These calculated values have been blurred a little, so none is exact

HfO2 [Pca21], substitutional N on the O site as a nearest neighbour of Ta substituting for Hf by approximate HSE06 (remark: some electrons of N_O–Ta_Hf(-8) may be the host's own; N_O–Ta_Hf(-8) may not be converged; some electrons of Ta_Hf(-5) may be the host's own; Ta_Hf(-5) may not be converged) → complex binding energy for total charge -8 -0.75 eV
4H-SiC [P63mc], Be_Si-Be_Si complex by approximate HSE06 (remark: Be_Si–Be_Si(0) may not be converged; Be_Si–Be_Si can rearrange into a lower defect) → defect-pair binding energy for Be_Si(0) + Be_Si(0) → Be_Si–Be_Si(0) 0.36 eV
monoclinic ZrO2 [P21/c], 1NN complex of the F-on-O substitution with the Y_Zr substitutional defect by approximate HSE06 → binding energy (positive if they attract) (F_O(+1) + Y_Zr(-1) → F_O–Y_Zr(0)) -0.02 eV
InGaZnO4 [P2/m], nearest-neighbor pair of a fluorine atom at an interstitial site and tin replacing a gallium atom, an ordered alloy by approximate HSE06 (remark: F_i can rearrange into a lower defect) → binding energy in the neutral charge state 3.47 eV
diamond cubic Si, first-neighbour pair formed by In at a site normally held by Si and a single Si vacancy by approximate HSE06 → binding energy (positive if they attract) (In_Si(0) + v_Si(+1) → In_Si–v_Si(+1)) 2.5 eV
wurtzite GaN, vacant gallium site beside cadmium at a gallium site by approximate HSE06 (remark: Cd_Ga–v_Ga(+2) can rearrange into a lower defect; the host may rearrange around Cd_Ga–v_Ga(+2); Cd_Ga–v_Ga can rearrange into a lower defect) → fixed-charge binding energy (q = +2) 2.17 eV
wurtzite AlN [P63mc], boron replacing an aluminum atom paired with magnesium on the aluminum site by approximate HSE06 → complex binding energy for total charge -1 0.01 eV
beta-Ga2O3, Al atom occupying a Ga site paired with a missing Ga atom by approximate HSE06 (remark: Al_Ga–v_Ga can rearrange into a lower defect; v_Ga can rearrange into a lower defect) → defect-pair binding energy for Al_Ga(0) + v_Ga(0) → Al_Ga–v_Ga(0) -0.06 eV
HfZrO4 [Pc], Sc_Hf substitutional defect immediately neighbouring Y at a site normally held by Hf, an ordered alloy by approximate HSE06 → binding energy (Fermi level at the conduction band's bottom) 0.17 eV
bulk hexagonal BN, nearest-neighbour configuration of B at a site normally held by N and C occupying one N site by approximate HSE06 → binding energy of the neutral pair 0.42 eV
bixbyite In2O3, extra, interstitial O atom next to an O atom at an interstitial site by approximate HSE06 → energy released by the reaction O_i(0) + O_i(+1) → O_i–O_i(+1) 0.32 eV
β-Si3N4, B on Si's site next to interstitial O by approximate HSE06 (remark: the host may rearrange around B_Si–O_i(-3); B_Si–O_i can rearrange into a lower defect; the host may rearrange around O_i(-2)) → binding energy associated with B_Si(-1) + O_i(-2) → B_Si–O_i(-3) -0.71 eV